Machine-learning estimates for known or invented materials (not first-principles results):

amorphous Al90Nb8Zr2 oxide | ML-r2SCAN with HSE06's shift (remark: a learned potential made the glass; this method failed a lab check) | predicted band gap energy by the Tauc method: 4.56 eV
amorphous W45La31Si14B10 oxynitride with 59% N | ML-r2SCAN with HSE06's shift (remark: a learned potential made the glass; this method failed a lab check) | predicted band gap energy by the Tauc method: 3.18 eV
non-crystalline B0.44Al0.31Si0.25O1.63 | ML-r2SCAN with HSE06's shift (remark: a learned potential made the glass; this method failed a lab check) | predicted band gap energy by the Tauc method: 7.07 eV
amorphous B54Si39Zr7 oxide | ML-r2SCAN with HSE06's shift (remark: a learned potential made the glass; this method failed a lab check) | predicted band gap energy by the Tauc method: 6.45 eV
non-crystalline Si0.6B0.33K0.07O1.73 | ML-r2SCAN with HSE06's shift (remark: a learned potential made the glass; this method failed a lab check) | predicted band gap energy by the Tauc method: 7.76 eV
non-crystalline Ti0.58Al0.42O1.79 | ML-r2SCAN with HSE06's shift (remark: a learned potential made the glass; this method failed a lab check) | predicted band gap energy by the Tauc method: 4.14 eV
non-crystalline aluminum silicon oxynitride (Al0.65Si0.35O0.638N0.691) | ML-r2SCAN with HSE06's shift (remark: a learned potential made the glass; this method failed a lab check) | predicted band gap energy by the Tauc method: 4.74 eV
non-crystalline Si0.52Te0.4Ge0.08 | ML-r2SCAN with HSE06's shift (remark: a learned potential made the glass; this method failed a lab check) | predicted band gap energy by the Tauc method: 0.95 eV
amorphous Al48Si48Ti4 oxide | ML-r2SCAN with HSE06's shift (remark: a learned potential made the glass; this method failed a lab check) | predicted band gap energy by the Tauc method: 4.66 eV
non-crystalline Ge0.47Te0.42Sn0.11 | ML-r2SCAN with HSE06's shift (remark: a learned potential made the glass; this method failed a lab check) | predicted band gap energy by the Tauc method: 0.29 eV
non-crystalline Zr0.67W0.21Ta0.12O2.27 | ML-r2SCAN with HSE06's shift (remark: a learned potential made the glass; this method failed a lab check) | predicted band gap energy by the Tauc method: 4.25 eV
non-crystalline Ti0.53Y0.34Te0.13O1.83 | ML-r2SCAN with HSE06's shift (remark: a learned potential made the glass; this method failed a lab check) | predicted band gap energy by the Tauc method: 4.01 eV
non-crystalline Te0.38As0.31Ge0.31 | ML-r2SCAN with HSE06's shift (remark: a learned potential made the glass; this method failed a lab check) | predicted band gap energy by the Tauc method: 0.53 eV
non-crystalline Se0.65Ta0.33Sb0.02 | ML-r2SCAN with HSE06's shift (remark: a learned potential made the glass; this method failed a lab check) | predicted band gap energy by the Tauc method: 1.96 eV
non-crystalline Ta0.81Ba0.19Ox | ML-r2SCAN with HSE06's shift (remark: a learned potential made the glass; this method failed a lab check) | predicted band gap energy by the Tauc method: 4.75 eV
amorphous K62La38 oxide | ML-r2SCAN with HSE06's shift (remark: a learned potential made the glass; this method failed a lab check) | predicted band gap energy by the Tauc method: 3.68 eV
amorphous As23Sb16S61 | ML-r2SCAN with HSE06's shift (remark: a learned potential made the glass; this method failed a lab check) | predicted band gap energy by the Tauc method: 1.97 eV
non-crystalline Hf0.69Al0.25Sr0.06O1.81 | ML-r2SCAN with HSE06's shift (remark: a learned potential made the glass; this method failed a lab check) | predicted band gap energy by the Tauc method: 5.61 eV
amorphous Ta92Cu8 oxide | ML-r2SCAN with HSE06's shift (remark: a learned potential made the glass; this method failed a lab check) | predicted band gap energy by the Tauc method: 4.52 eV
non-crystalline lutetium silicon lanthanum oxynitride (Lu0.71Si0.23La0.06O1.497N0.079) | ML-r2SCAN with HSE06's shift (remark: a learned potential made the glass; this method failed a lab check) | predicted band gap energy by the Tauc method: 4.89 eV
non-crystalline Te0.43Ge0.38Se0.11Si0.08 | ML-r2SCAN with HSE06's shift (remark: a learned potential made the glass; this method failed a lab check) | predicted band gap energy by the Tauc method: 0.59 eV
non-crystalline Si0.6Zr0.4Ox | ML-r2SCAN with HSE06's shift (remark: a learned potential made the glass; this method failed a lab check) | predicted band gap energy by the Tauc method: 5.72 eV
non-crystalline Se0.44Sb0.25As0.23Sn0.08 | ML-r2SCAN with HSE06's shift (remark: a learned potential made the glass; this method failed a lab check) | predicted band gap energy by the Tauc method: 0.85 eV
amorphous Ge51Si13Se36 | ML-r2SCAN with HSE06's shift (remark: a learned potential made the glass; this method failed a lab check) | predicted band gap energy by the Tauc method: 0.77 eV